Compound  Space group  Theory  Elastic stiffness constant C44 [GPa]
TlLa3  Pm-3m, #221  ML-DFT-r2SCAN  25
AuPd4Mg3  Pmmm, #47  ML-DFT-r2SCAN  71
SnPdCoZn  F-43m, #216  ML-DFT-r2SCAN  77
Ta4Ge2ScN  Cmm2, #35  ML-DFT-r2SCAN  96
Pt12TiSc3  P4/mmm, #123  ML-DFT-r2SCAN  125
Pd2Pt3Cu  P4/mmm  ML-DFT-r2SCAN  81
W3Cu3In4Ca2O20  P2/c, #13  ML-DFT-r2SCAN  68
Mo4CoMgCs3O16  P1, #1  ML-r²SCAN+U  12
SmPSe  Pnma, #62  ML-DFT-r2SCAN  48
NbRbS2  P63/mmc, #194  ML-DFT-r2SCAN  44
Mn2HfSiAs2O2  P-1, #2  ML-DFT-r2SCAN  31
CoAl2La3O9  C2, #5  ML-r²SCAN+U  123
Sc8Cd2Cu3TePt2  Pmn21  ML-DFT-r2SCAN  36
GaNdBaO4  P212121, #19  ML-DFT-r2SCAN  54
AgNaRb6F8  Aea2, #41  ML-DFT-r2SCAN  13
RuCuZn2Ca2O10  P4/mmm, #123  ML-r²SCAN+U  36
B6Se8S  R-3, #148  ML-DFT-r2SCAN  11
AlGaIr  Pnma, #62  ML-DFT-r2SCAN  95
Ga3Mg9Ba  C2/m, #12  ML-DFT-r2SCAN  29
MgDyKTe3  Cmcm, #63  ML-r²SCAN+rVV10  4
Ca4Ru6O18Cl  I23  ML-DFT-r2SCAN  33
Ta4Te7W4Se7SO  P-1  ML-r²SCAN+rVV10  16
AuInZn3Ti3Mg  Cmm2, #35  ML-DFT-r2SCAN  58
AgCa2GeSi2  Fmmm, #69  ML-DFT-r2SCAN  31
Ge7H12O10SCa  Cc, #9  ML-r²SCAN+rVV10  8
AuAgBaGeS4  C2, #5  ML-r²SCAN+rVV10  15
ZnCr2HfO6  R3  ML-r²SCAN+U  91
PtSc4Ge3  P4/mmm, #123  ML-DFT-r2SCAN  45
AuCa3Fe  Cm, #8  ML-DFT-r2SCAN  18
InScS2  C2/m, #12  ML-r²SCAN+rVV10  23
Al3Sc5Mg  P63/mcm, #193  ML-DFT-r2SCAN  52
Tb2Fe4O9  Pbam  ML-r²SCAN+U  68